Surrogate-model predictions for possibly hypothetical materials.

formula, space group, case, functional, remark, result
bilayer of NbO₂I, -, -, ML-r2SCAN+rVV10, this method failed a lab check, work of separation 0.267 J/m²
film of Pd₂Ge(101̄0) on CaGeN₂(001), -, -, ML-r2SCAN+rVV10 with HSE06 band edges, this method failed a lab check, electron barrier 2.64 eV
Ag₃B₆Pd₂₀, Fm3̄m, "Ag_Pd + Pd_Ag antisite pair, charge: 0", ML-r2SCAN meta-GGA, -, energy to exchange two nearby atoms 0.28 eV
CuPt(CN)4, P42/mcm, (111) surface, ML-r2SCAN meta-GGA, -, surface energy 0.31 J/m2
Au₂Ca₂Ge₂Y, R3̄m, -, ML-r2SCAN+rVV10, -, shear modulus 28.9 GPa
Bi₂GaIrO₁₄Ru₃, I4mm, -, ML-HSE06 hybrid DFT, -, predicted band gap 0.14 eV
Ba₂MnO₈P₂, P2₁/c, -, ML-HSE06 hybrid DFT, -, predicted band gap 5.33 eV
Ti(PO4)F, C2/c, -, ML-r2SCAN meta-GGA, -, shear modulus 54 GPa
amorphous 28.7Sc₂O₃–42.6SiO₂–18.4Al₂O₃–10.3TiO₂ (mol%), -, -, ML-r2SCAN meta-GGA, a learned potential made the glass, formation energy -3.26 eV/atom
Cl₄Pa, I4₁/amd, -, ML-HSE06 hybrid DFT, -, electronic permittivity 3.82
CsIrTe₂, R3̄m, -, ML-r2SCAN+rVV10, -, mean electron effective mass 0.32 m_e
YIr2 on N-terminated diamond(110), -, -, ML-r2SCAN meta-GGA, -, interface energy 5.07 J/m²
Ge₂O₆Pt, P3̄1m, absolute temperature 300 K, ML-r2SCAN meta-GGA, -, isotopically pure lattice thermal conductivity 39 W/(m K)
BrC₆Cu₂Li₄N₅, Cc, -, ML-r2SCAN+rVV10, -, mean electron effective mass 2.09 m_e
In0.25Ga0.75As/In0.125Al0.625Ga0.25P on GaAs(001), -, -, ML-HSE06+SOC, this method failed a lab check, hole barrier from the first layer into the second 0.81 eV
Ag₃Ga₃Y₂Zn₁₆, P3m1, -, ML-r2SCAN meta-GGA, -, shear modulus 45.2 GPa
AuAl₂(111)/monolayer ZrS₂ contact, -, -, ML-r2SCAN+rVV10 with HSE06 band edges, this method failed a lab check, electron barrier 0.36 eV
beta-Ca₃N₂, -, "neutral vacancy on the N sublattice, at the N-rich extreme", ML-r2SCAN meta-GGA, -, formation energy 2.49 eV
F-43m CdS(110) on Fm-3m Mg2Si(110), -, -, ML-r2SCAN+rVV10 with HSE06 band edges, -, valence offset (film less substrate) -1.90 eV
In0.0625Al0.25Ga0.6875As0.125P0.875/In0.25Al0.75As on GaAs(001), -, -, ML-HSE06+SOC, this method failed a lab check, hole barrier from the first layer into the second -0.10 eV
O₆PbRb₂U, Fm3̄m, -, ML-r2SCAN meta-GGA, -, hole mass 1.63 m_e
HfTaAl2P2O12, Cc, (11-1) surface, ML-r2SCAN meta-GGA, -, ionization energy 4.72 eV
SrHf(PO4)2, C2/c, at 300 K, ML-r2SCAN meta-GGA, -, isotopically pure lattice thermal conductivity 2.12 W/(m K)
film of Sn(100) on CuCrO₂(11̄02), -, -, ML-r2SCAN+rVV10 with HSE06 band edges, this method failed a lab check, electron barrier 1.79 eV
amorphous P20Sb11S51Te18, -, -, ML-r2SCAN meta-GGA, a learned potential made the glass, static dielectric constant 15.5
AgCsHfOSe₂, Amm2, -, ML-r2SCAN meta-GGA, -, electronic permittivity by r2SCAN 5.45
amorphous Na55Ba41B4 oxide, -, -, ML-r2SCAN+rVV10, a learned potential made the glass, formation energy -2.20 eV/atom
Sr3AlWN5, C2/m, "neutral N vacancy, N-rich", ML-r2SCAN meta-GGA, -, formation energy 3.25 eV
CaO₆Ta₂, P3̄1m, absolute temperature 300 K, ML-r2SCAN meta-GGA, -, isotopically pure lattice thermal conductivity 5.8 W/(m K)
LaAl₀.₅Lu₀.₅O₃/PbZrO₃ heterojunction (substrate: KNbO₃(001)), -, -, an ML model of a dielectric-dependent hybrid+SOC, this method failed a lab check, hole barrier from the first layer into the second -0.53 eV
Ba2NiIrO6, R-3m, -, ML-r2SCAN meta-GGA, -, predicted band gap 0.61 eV
ordered Sn₀.₇₅Ge₁.₂₅S₃, P2₁, "substitutional Gd on the Ge site, at the defect's most favorable μ limit", ML-r2SCAN with HSE06 band edges, further charges may be stable, formation energy with Fermi level in mid gap 1.19 eV